Zn4Hg4Te7Se (space group F-43m, #216) by ML-r²SCAN+rVV10 -> c_V(298 K) 0.189 J/g·K
Ru10Si (space group C2/m, #12) by ML-r²SCAN -> D_calc 11.7 g/cm3
Mn3Ca7 (space group C2/m, #12) by ML-r²SCAN -> predicted fundamental gap including spin–orbit effects 0.00 eV
Rb2MgO2 (space group Ibam) by ML-r²SCAN -> net magnetization 0.000 μB/atom
BaNbO(IO3)5 (space group Cc) by ML-r²SCAN -> atomization energy per atom 3.64 eV per atom
LiSnBi (space group R3m, #160) by ML-r²SCAN -> mean atomic volume 28.5 Å3/atom
Sc2Bi10S14I3Cl5 (space group P1, #1) by ML-r²SCAN shifted to the HSE06 gap + spin-orbit coupling -> direct absorption edge (α = 1 μm⁻¹) 1.65 eV
Ag2HgSnS4 (space group Pmn21) by ML-r²SCAN -> universal anisotropy index (5G_V/G_R + K_V/K_R − 6) 0.41